Estimated by a model fitted to DFT

compound	theory	work of separation [J/m²]
Fm-3m TaC(100) on Cmcm Pd3S(111)	surrogate r2SCAN+rVV10	2.79